Predictions of a model fitted to DFT for materials that may not exist.

La–K–Y–O–N glass (40.7 at.% La, 6 at.% K, 3.5 at.% Y, 10.4 at.% O and 39.3 at.% N) | ML-r2SCAN with HSE06's shift (remark: a learned potential made the glass; this method failed a lab check) | predicted Tauc gap 2.40 eV
Ta2O5 (Cm), W on Ta's site | ML-r2SCAN with HSE06 band edges (remark: further charges may be stable) | transition level above valence band (0/-1) 4.36 eV
lanthanum copper silicide LaCuSi (#62), (001) face | an ML model of the study of adsorption in HSE06 (starting from r2SCAN's structures) | adsorption energy of H by HSE06 -0.70 eV
Cu(001) on Sr-ended SrHfO3(101) (orthorhombic perovskite structure) | ML-r2SCAN+rVV10 with HSE06 band edges | electron barrier 2.40 eV
MnLi2Pt4 (P4/mmm), (001) surface | ML-r2SCAN | work function 4.01 eV
C8H7ClFNO (#164) | ML-r2SCAN+rVV10 | mean electron effective mass 4.8 electron masses
C12H16I2O3S (#2) | ML-r2SCAN+rVV10 | mean electron effective mass 5.9 electron masses
monolayer MoSSe (S side down) on an Au(100) electrode | ML-r2SCAN+rVV10 with HSE06 band edges (remark: this method failed a lab check) | electron barrier 0.51 eV